triclinic Ta6S [P-1] | ML-r2SCAN | resistivity ρ at 300 K: 145 μΩ·cm
tetragonal Ba2ScGeO3 [P4/nmm] | ML-r2SCAN | resistivity ρ at 300 K: 54 μΩ·cm
IrPd7 [I4/mmm] | ML-PBEsol | resistivity ρ at 300 K: 16.0 μΩ·cm
cubic Sc4IrAl [F-43m] | ML-r2SCAN | resistivity ρ at 300 K: 228 μΩ·cm